To the reader: each result here is what a machine-learned model estimates the named functional would give, not a calculation or measurement. Some random noise has been added.

The entry for the Rh(111)-on-SiO2(101) (α-cristobalite structure) interface carrying 8.6 atoms/nm² of Cl (remark: this method failed a lab check: a work of adhesion's change between two substrates) records the ML-r2SCAN+rVV10 interfacial work of separation as 0.2 J/m².
With ML-HSE06, the pairwise binding energy for a complex of interstitial Sc and an extra Fe atom between lattice sites at nearest-neighbour separation in SiGe (F-43m) (remark: all defects neutral) is about 1.4 eV.
When a layer of Ta(110) on a substrate of Ti-ended Ti2AlN(0001) (211 MAX structure) with S at 0.90 monolayer coverage sandwiched between them (remark: not checked against measurements) is treated with ML-r2SCAN, the relaxed adhesion energy (work per area to split the interface, minimized over which surface keeps the impurity) is about 2.5 J/m².
We consider substitutional B on the Mo site and Na substituting for Mo on neighbouring sites in monolayer MoS2 (remark: all defects neutral), for which the ML-HSE06 pair binding energy is 1.9 eV.
Applied to one Ge atom in place of a host Si atom at the boundary between Si(111) and a film of Mo (bcc) (remark: an idealized interface), ML-r2SCAN gives the interfacial segregation energy as -0.1 eV.
